Estimates, from a fitted model

# ML-estimated θ_D [K]; ML-estimated T_m [K]; ML-estimated thermal conductivity [W/(m K)]
SrVGe$_{2}$O$_{7}$: 423 1600 2.02
ZrTaScTiV (Im-3m): 234 1600 14.8
Nb$_{0.7}$Hf$_{0.3}$: 193 2200 16.2
Pt$_{0.95}$Pd$_{0.05}$: 240 2000 64
Ni$_{4}$Sb$_{9.73}$Ge$_{2.27}$: 250 950 17.6
La$_{3}$Co$_{2}$B$_{2}$N$_{3}$: 366 1800 12.4
LaMgAsO (P4/nmm, no. 129): 362 2000 4.21
ErIrGe: 290 2100 8.4
CoBSbRh: 331 1300 7.2
Ca$_{2}$Cu$_{2}$Mn(SO)$_{2}$: 319 1500 2.32
LiLu(TeO4)2: 387 1400 3.41
TiP$_{4}$: 534 1200 6.2
Re$_{2}$Sb$_{3}$W$_{3}$: 244 1900 11.5
Ge$_{2}$Ru (Pmmn, no. 59): 440 1500 6.0
SiZrPN3: 642 1900 11.1
ClNi2Ga: 247 910 21.4